| compound | space group | system | functional | remark | result |
|---|---|---|---|---|---|
| Zr3Ag2 | I4/mmm | - | ML-r2SCAN | - | ħω_p 3.59 eV |
| Sb3Te4Pd8Se3 | R3m, no. 160 | - | ML-r2SCAN+rVV10 | - | ħω_p 3.12 eV |
| cubic RuAl(111)/trigonal Ba5Nb4O15(0001) stack | - | - | ML-r2SCAN+rVV10 with HSE06 band edges | this method failed a lab check | n-SBH 0.32 eV |
| Ag | Fm-3m | dilute Ba solute | ML-r2SCAN | - | solution energy E_sol (elemental solute reference) 1.05 eV |